1. Ga₂Rh₂Nd [P4/mbm], (100) surface: ML-DFT-r2SCAN E_vac − E_F 3.40 eV
2. CZr₆N₃ [P2₁/m], (20-1) surface: ML-DFT-r2SCAN E_vac − E_F 3.95 eV